# A fitted model's guesses for known or invented materials

Calculations on SrNi6Te6Se (P2) with ML-r²SCAN yield a single-crystal elastic constant C66 of 25 GPa.
With ML-r²SCAN, we obtain for Mn3V11Co3Pt3 (Amm2) a single-crystal elastic constant C66 of 89 GPa.
With ML-r²SCAN, we obtain for tetragonal Li4Lu2IrO8 (P-42_1c, tetragonal) a single-crystal elastic constant C66 of 69 GPa.
With ML-r²SCAN, we obtain for monoclinic ZrPdPt4 (C2/m, monoclinic) a single-crystal elastic constant C66 of 98 GPa.
With ML-r²SCAN, we obtain for monoclinic KPd2Bi4 (C2/m, monoclinic) a single-crystal elastic constant C66 of 14 GPa.
With ML-r²SCAN, we obtain for tetragonal Pr8Al2Cd6Si9Bi3 (I-4m2, tetragonal) a single-crystal elastic constant C66 of 47 GPa.
With ML-r²SCAN, we obtain for HoOs2Si2 (I4/mmm) a single-crystal elastic constant C66 of 121 GPa.
With ML-r²SCAN, we obtain for orthorhombic Y2IrAuGa4 (Amm2, orthorhombic) a single-crystal elastic constant C66 of 91 GPa.